formula	space group	case	functional	isotropic surface stress f (tensile positive) [N/m]
Ga2GeS	I-42d, tetragonal	(101)-oriented surface	ML-r²SCAN+rVV10	1.4
La6Ni9S9V2	P-6m2, hexagonal	(0001)-oriented surface	ML-r²SCAN	0.7
C6In4Zr3	R-3m, rhombohedral	(0001)-oriented surface	ML-r²SCAN	1.5
CaTi3	Pm-3m, cubic	(111)-oriented surface	ML-r²SCAN	0.8
WZn2	P6422, hexagonal	(11-21)-oriented surface	ML-r²SCAN	2.6
P2S6Zn2	P21/c, monoclinic	(100)-oriented surface	ML-r²SCAN+rVV10	0.1
F12O4Sb2Se2Zn	P-1, triclinic	(001)-oriented surface	ML-r²SCAN+U+rVV10	0.1
Ga5Sr	P6/mmm, hexagonal	(11-21)-oriented surface	ML-r²SCAN	1.1
Co2NdP2	I4/mmm, tetragonal	(101)-oriented surface	ML-r²SCAN	1.2
Co4Rh3	Immm, orthorhombic	(011)-oriented surface	ML-r²SCAN	1.8
HfMgZrP2O10	P-1	(10-1) surface	ML-r²SCAN	1.8
MgPr2Zn2	P4/mbm, tetragonal	(100)-oriented surface	ML-r²SCAN	0.6
NiGe5	I4/mcm	(101) surface	ML-r²SCAN	0.9
NbPtSn	Pnma, orthorhombic	(001)-oriented surface	ML-r²SCAN	2.7
K4HgBi2	R-3m	(10-17) surface	ML-r²SCAN+rVV10	0.1
Na3S3Tl	P21/c, monoclinic	(010)-oriented surface	ML-r²SCAN	0.0